1. N1 Rh1 (Im-3): ML-r²SCAN density of states at the Fermi energy 0.461 per eV per atom
2. Ga1 Sr2 Zn1 (P21/m): ML-revTPSS density of states at the Fermi energy 0.74 per eV per atom
3. Ga6 Mn2 Rh1 (Immm): ML-revTPSS density of states at the Fermi energy 0.428 per eV per atom
4. Ga2 Ni3 Zr1 (P-3m1): ML-r²SCAN density of states at the Fermi energy 0.597 per eV per atom